Machine-learning estimates, not calculations

Calculations on W migration by the interstitial mechanism in HfSiO4 in I41/amd (zircon-type, charge +3) with ML-DFT-r2SCAN yield a migration barrier of 1.02 eV.

With ML-DFT-r2SCAN, we obtain for Al_i migration in zinc blende ZnSe (neutral) a migration barrier of 1.01 eV.

Calculations on Si migration by the vacancy mechanism in GaSb in F-43m (zinc-blende, on Ga's site, paired with a vacancy of Ga, charge +2) with estimated DFT-r2SCAN yield a migration barrier of 1.86 eV.

With ML-estimated DFT-r2SCAN, we obtain for W_i migration in rhombohedral lanthanum aluminate (+4 charge state) a migration barrier of 2.28 eV.